The standard ML-estimated Young's modulus of Cu₂Cr₀.₀₂Ge₀.₉₈S₃ is 80 GPa. Update: Ti₄HfB₄N ML-estimated Young's modulus is 409 gigapascals.